Approximate values from a learned model (not first-principles results):

When Br_O in orthorhombic Ca₂SnO₄ [Pccn, #56] is calculated with ML-DD-RSH-CAM (remark: further charges may be stable), the transition level above valence band (+1/0) is 5.69 eV.
We ran ML-DFT-HSE06 on V_O in cubic Sr₄Al₆MoO₁₆ [I-43m, #217] (remark: further charges may be stable) and found that its transition level above valence band (+1/0) is 3.85 eV.
We ran ML-DFT-HSE06 on interstitial H in LuVO4 [I41/a] (remark: further charges may be stable) and found that its transition level above valence band (+1/0) is 2.56 eV.
When Al_Zn in tetragonal NaZnP [P4/nmm, #129] is calculated with ML-DD-RSH-CAM (remark: further charges may be stable), the transition level above valence band (+1/0) is 1.93 eV.
We ran ML-DD-RSH-CAM on F_S in cubic CdS [F-43m, #216] (remark: further charges may be stable) and found that its transition level above valence band (+1/0) is 2.66 eV.
When Zr_Tb in tetragonal TbOF [P4/nmm, #129] is calculated with ML-DFT-HSE06 (remark: further charges may be stable; 4f levels left out), the transition level above valence band (+1/0) is 5.12 eV.
We ran ML-DD-RSH-CAM on Liᵢ in triclinic NaPSe₃ [P-1, #2] (remark: further charges may be stable) and found that its transition level above valence band (+1/0) is 2.19 eV.
When Br_O in orthorhombic ZnSe₂O₅ [Pbcn, #60] is calculated with ML-r2SCAN with HSE06 band edges (remark: further charges may be stable), the transition level above valence band (+1/0) is 2.43 eV.
We ran ML-r2SCAN+rVV10 with HSE06 band edges on S vacancy in CaAl2SiS6 [P1] (remark: further charges may be stable) and found that its transition level above valence band (+1/0) is 1.72 eV.
We ran ML-DFT-r2SCAN on O_P in cubic InP [F-43m, #216] (remark: further charges may be stable) and found that its transition level above valence band (+1/0) is 1.06 eV.
We ran ML-r2SCAN with HSE06 band edges on vanadium substituting for Zn in hexagonal ZnO [P6₃mc, #186] (remark: further charges may be stable) and found that its transition level above valence band (+1/0) is 2.53 eV.
When V_Pa in monoclinic K₃Mg₂PaSe₆ [C2/m, #12] is calculated with ML-DFT-HSE06 (remark: further charges may be stable), the transition level above valence band (+1/0) is 0.90 eV.
When Al on Mg's site in MgTiN2 [P63/mmc] is calculated with ML-DFT-HSE06 (remark: further charges may be stable), the transition level above valence band (+1/0) is 1.33 eV.
When Hᵢ in orthorhombic WMoSe₄ [Cmm2, #35] is calculated with ML-DFT-HSE06 (remark: further charges may be stable), the transition level above valence band (+1/0) is 1.11 eV.
We ran ML-r2SCAN with HSE06 band edges on Niᵢ in orthorhombic Ni₂SnO₄ [Imma, #74] (remark: further charges may be stable) and found that its transition level above valence band (+1/0) is 2.47 eV.
We ran ML-DFT-HSE06 on In on Cd's site in Cd5TeS4 [R3m] (remark: further charges may be stable) and found that its transition level above valence band (+1/0) is 0.88 eV.
We ran ML-DFT-HSE06 on Ni_Ta in monoclinic LaTaO₄ [P2/c, #13] (remark: further charges may be stable) and found that its transition level above valence band (+1/0) is 0.89 eV.
We ran ML-r2SCAN with HSE06 band edges on Cr_Ti in monoclinic Sr₂Ti₃O₈ [C2/m, #12] (remark: further charges may be stable) and found that its transition level above valence band (+1/0) is 1.97 eV.
We ran ML-r2SCAN+rVV10 with HSE06 band edges on Tb_P in orthorhombic MgGeAsP [I2₁2₁2₁, #24] (remark: further charges may be stable; 4f levels left out) and found that its transition level above valence band (+1/0) is 0.52 eV.
When O on P's site in GaAl3P4 [P-43m] is calculated with ML-DFT-HSE06 (remark: further charges may be stable), the transition level above valence band (+1/0) is 1.68 eV.
We ran ML-r2SCAN with HSE06 band edges on Co on Zn's site in Zn2SiO4 [I-42d] (remark: further charges may be stable) and found that its transition level above valence band (+1/0) is 1.70 eV.
We ran ML-r2SCAN with HSE06 band edges on N_O in monoclinic CaV₂O₆ [C2/m, #12] (remark: further charges may be stable) and found that its transition level above valence band (+1/0) is 1.48 eV.
We ran ML-DFT-HSE06 on Nᵢ in rhombohedral BAlN₂ [R3m, #160] (remark: further charges may be stable) and found that its transition level above valence band (+1/0) is 1.44 eV.
When Cᵢ in monoclinic K₂Mg(CO₃)₂ [C2/c, #15] is calculated with ML-r2SCAN with HSE06 band edges (remark: further charges may be stable), the transition level above valence band (+1/0) is 3.07 eV.
When Li on Mg's site in Mg2ZnO3 [Cmc21] is calculated with ML-r2SCAN with HSE06 band edges (remark: further charges may be stable), the transition level above valence band (+1/0) is 0.59 eV.
We ran ML-DFT-HSE06 on Zr_Lu in monoclinic LuTaO₄ [P2/c, #13] (remark: further charges may be stable) and found that its transition level above valence band (+1/0) is 4.97 eV.
We ran ML-DFT-HSE06 on Sc on Sn's site in Sn7GeO16 [Immm] (remark: further charges may be stable) and found that its transition level above valence band (+1/0) is 0.08 eV.
When Oᵢ in hexagonal Na₂ReO₃ [P6₃/mcm, #193] is calculated with ML-r2SCAN with HSE06 band edges (remark: further charges may be stable), the transition level above valence band (+1/0) is 0.41 eV.
We ran ML-r2SCAN+rVV10 with HSE06 band edges on F on Se's site in BaAsSe3 [P21/c] (remark: further charges may be stable) and found that its transition level above valence band (+1/0) is 0.92 eV.
We ran ML-DD-RSH-CAM on V_O in monoclinic Ni₂Y₂O₅ [C2/m, #12] (remark: further charges may be stable) and found that its transition level above valence band (+1/0) is 3.22 eV.
When interstitial H in Zr3Sc2Mo6O27 [C2/m] is calculated with ML-r2SCAN+rVV10 with HSE06 band edges (remark: further charges may be stable), the transition level above valence band (+1/0) is 3.69 eV.
We ran ML-DD-RSH-CAM on Br_S in trigonal Mo₂Se₃S [P3m1, #156] (remark: further charges may be stable) and found that its transition level above valence band (+1/0) is 0.93 eV.